Estimated by a model fitted to DFT

{"compound": "rutile GeO2", "system": "Be_Ge-P_Ge complex", "method": "ML-HSE06", "pair binding energy for a Fermi level at the valence band's top [eV]": 0.34}
{"compound": "BN", "space_group": "F-43m", "system": "La atom occupying a B site next to interstitial Cr", "method": "ML-HSE06", "binding energy (positive if they attract) (La_B(0) + Cr_i(0) → La_B–Cr_i(0)) [eV]": 1.01}
{"compound": "crystalline InGaZnO4, with Ga and Zn ordered in rows", "system": "single Be atom replacing Zn next to an extra F atom between lattice sites", "method": "ML-HSE06", "binding energy (attraction positive) for Be_Zn(+1) + F_i(+1) → Be_Zn–F_i(+2) [eV]": 0.52}
{"compound": "LiTaO3", "system": "H on interstitial sites in charge state -1, rhombohedral", "method": "ML-HSE06", "kinetic barrier to long-range diffusion [eV]": 0.72}
{"compound": "zinc-blende GaP", "system": "As substituting for P paired with Be replacing a Ga atom", "method": "estimated HSE06", "equilibrium binding energy at the conduction band's bottom [eV]": 0.09}
{"compound": "silicon", "system": "Pd substituting for Si beside substitutional In on the Si sublattice", "method": "surrogate HSE06", "remark": "shallow levels aren't counted", "+1/0 thermodynamic level (from VBM) [eV]": 0.45}
{"compound": "ceria (CeO2)", "space_group": "Fm-3m", "system": "extra Be atom between lattice sites next to a vacancy on the Ce sublattice", "method": "estimated HSE06", "reaction energy gain for v_Ce(-2) + Be_i(+2) → v_Ce–Be_i(0) [eV]": 2.5}
{"compound": "α-Al2O3", "space_group": "R-3c", "system": "Fe on Al's site next to Mg on Al's site", "method": "ML-estimated HSE06", "binding energy (positive if they attract) (Fe_Al(+2) + Mg_Al(0) → Fe_Al–Mg_Al(+2)) [eV]": 0.43}